Ca$_2$Hf$_8$Rh$_5$Au$_5$ (P4/mmm) was studied in ML-r2SCAN meta-GGA, where its R at the reflectance dip equals 36.8 %.
TiNb$_2$ (I4/mmm) was studied in ML-r2SCAN meta-GGA, where its R at the reflectance dip equals 50.5 %.